Estimated by a model fitted to DFT

InGaZnO4 (space group P2/m), one F atom in an interstitial position and Ge on the In sublattice on neighbouring sites, an ordered alloy by estimated HSE06 → neutral binding energy 2.46 eV
diamond cubic Si (space group Fd-3m), P substituting for Si and a single Cu interstitial side by side by ML-predicted HSE06 → Fermi-level-dependent binding energy at the conduction band's bottom 0.45 eV
wurtzite ZnO, vacancy of Zn next to interstitial Li by ML-estimated HSE06 (remark: shallow levels aren't counted) → location of ε(0/-1) above the valence band edge 0.41 eV
theta-Al2O3, Al on O's site next to interstitial Cu by ML-estimated HSE06 (remark: shallow levels aren't counted) → position of the +1/0 level above the VBM 3.85 eV
cubic Y2O3, first-neighbour pair formed by Mg at a site normally held by Y and a single Mg atom replacing Y by ML-predicted HSE06 → binding energy (positive if they attract) (Fermi level at the conduction band's bottom) -0.18 eV
Si2N2O (space group Cmc21), nearest-neighbour configuration of the O-on-N substitution and one F atom in an interstitial position by ML-predicted HSE06 → binding energy of the pair in charge state -2 1.64 eV
GaSb, vacancy-assisted Si on Ga sites (with V_Ga) in the +2 charge state, zinc-blende by ML-estimated r2SCAN → energy barrier for diffusion (excluding formation) 1.88 eV
zinc-blende GaP, As on Ga's site next to W on Ga's site by ML-HSE06 (remark: shallow levels aren't counted) → thermodynamic charge transition level (+1/0) from the valence band 1.46 eV
rhombohedral LaAlO3 (space group R-3c), Ca on Al's site next to interstitial vanadium (V, which isn't a vacancy) by ML-predicted HSE06 (remark: shallow levels aren't counted) → transition level above valence band (+4/+3) 0.01 eV
zinc-blende InP (space group F-43m), Lu occupying one In site next to a single Mn interstitial by estimated HSE06 → binding energy (attraction positive) for Lu_In(0) + Mn_i(0) → Lu_In–Mn_i(0) 0.16 eV
wurtzite GaN (space group P63mc), vacant N site beside an Y_Ga substitution by ML-estimated HSE06 → binding energy of the pair in charge state -1 0.94 eV
fluorite CaF2, Ge_Ca-Lu_Ca pair by ML-predicted HSE06 (remark: shallow levels aren't counted) → thermodynamic charge transition level (-2/-3) from the valence band 9.02 eV
TiN, Te on N moving with a neighbouring V_N, rock-salt by ML-r2SCAN → migration barrier 4.03 eV
ZnTe, interstitial Sn atoms with charge +2, zinc-blende by surrogate HSE06 → long-range migration barrier 1.07 eV
4H-SiC, Ti(i), q = 0 by ML-predicted HSE06 → migration barrier 2.67 eV
m-ZrO2, F_i interstitial beside an In atom occupying a Zr site by estimated HSE06 (remark: shallow levels aren't counted) → transition level above valence band (0/-2) 1.69 eV
In2O3 (space group Ia-3), P migration by the vacancy mechanism, bixbyite, on O's site, paired with a vacancy of O, charge -1 by ML-predicted r2SCAN → migration barrier 2.92 eV
m-HfO2, Te on O's site next to interstitial Cr by estimated HSE06 (remark: shallow levels aren't counted) → transition level above valence band (+5/+3) 1.34 eV
germanium, Si on the Ge sublattice and a single Cl atom replacing Ge on neighbouring sites by surrogate HSE06 (remark: shallow levels aren't counted) → (0/-1) level measured from the valence band maximum 0.73 eV
hafnon (HfSiO4), Te substituting for O as a nearest neighbour of the Ga-on-Hf substitution by ML-HSE06 → binding energy (positive if they attract) (Ga_Hf(-1) + Te_O(+2) → Ga_Hf–Te_O(+1)) 2.37 eV
hexagonal La2O3, 1NN complex of the P_La substitutional defect with Ge at a site normally held by La by estimated HSE06 (remark: shallow levels aren't counted) → thermodynamic charge transition level (-3/-5) from the valence band 4.71 eV
C (space group Fd-3m), one F atom in an interstitial position with an extra C atom between lattice sites as its nearest neighbour by surrogate HSE06 → defect-pair binding energy for C_i(+1) + F_i(-1) + h⁺ → C_i–F_i(+1) 3.06 eV
bromellite (BeO), nearest-neighbour configuration of Cu occupying one Be site and a single C atom replacing O by ML-HSE06 (remark: shallow levels aren't counted) → energy of the -1/-2 transition above the valence band top 5.14 eV
zinc-blende GaAs, nearest-neighbour pair of the Te_As substitutional defect and an interstitial As atom by surrogate HSE06 → binding energy (positive if they attract) (between neutral defects) 0.96 eV
SiO2 (space group P3221), interstitial Pd atoms in the +2 charge state, α-quartz by estimated r2SCAN → activation energy for migration 0.51 eV
bulk hexagonal BN, complex of Be in place of one B atom and substitutional Ga on the B sublattice by surrogate HSE06 → reaction energy gain for Be_B(0) + Ga_B(0) → Be_B–Ga_B(0) 0.46 eV
zinc-blende AlAs, Hf_Al-Cl_i pair by surrogate HSE06 → binding energy of the neutral pair 1.74 eV
periclase (MgO), substitutional Sn on the Mg site in the first coordination shell of an interstitial Mn atom by estimated HSE06 → pair binding energy (Sn_Mg(+2) + Mn_i(0) → Sn_Mg–Mn_i(+2)) 0.41 eV
In0.5Ga0.5As, with In and Ga in alternate (001) planes (the real alloy is mostly random), vacancy of As next to a vacancy of As by estimated HSE06 (remark: shallow levels aren't counted) → ε(+1/0) referenced to the valence band edge 0.55 eV
zinc-blende BAs, Nb occupying one B site and an extra Mn atom between lattice sites on neighbouring sites by ML-estimated HSE06 → binding energy (positive if they attract) (Nb_B(+1) + Mn_i(+1) → Nb_B–Mn_i(+2)) 0.06 eV
CdTe (space group F-43m), Nb(i)(+4), zinc-blende by estimated r2SCAN → migration energy 1.37 eV
wurtzite AlN, Hf on Al's site next to interstitial Mn by estimated HSE06 → binding energy with the Fermi level at the valence band's top -1.65 eV